Approximate values from a learned model for real and hypothetical materials.

Calculations on ordered Sn₀.₂₅Ge₀.₂₅Si₀.₅ [P3̄] with ML-r2SCAN meta-GGA yield a reflectance at 450 nm of 49 %. Calculations on Pd5GeSb [P63cm] with ML-r2SCAN meta-GGA yield a reflectance at 450 nm of 52 %. Calculations on SnFeW₄C₂ [P6̄m2] with ML-r2SCAN meta-GGA yield a reflectance at 450 nm of 49 %. With ML-r2SCAN meta-GGA, we obtain for AuIr₃Ta [C2/m] a reflectance at 450 nm of 58 %. With ML-r2SCAN meta-GGA, we obtain for Dy₃MgAg₄Sr₂ [P4̄m2] a reflectance at 450 nm of 51 %. With ML-r2SCAN meta-GGA, we obtain for Pd₂MnTi [I4/mmm] a reflectance at 450 nm of 54 %. With ML-r2SCAN meta-GGA, we obtain for MgZr4Y [I-4m2] a reflectance at 450 nm of 56 %. With ML-r2SCAN meta-GGA, we obtain for ZnMg₃Y [P2₁/m] a reflectance at 450 nm of 64 %. Calculations on Al₅Cu₃Sc₂ [Cmc2₁] with ML-r2SCAN meta-GGA yield a reflectance at 450 nm of 55 %. Calculations on MgC [C2/m] with ML-r2SCAN meta-GGA yield a reflectance at 450 nm of 30 %. Calculations on Np₃Se₄ [I4̄3d] with ML-r2SCAN meta-GGA yield a reflectance at 450 nm of 26 %. Calculations on Co6Zn2B [Fm-3m] with ML-r2SCAN meta-GGA yield a reflectance at 450 nm of 53 %.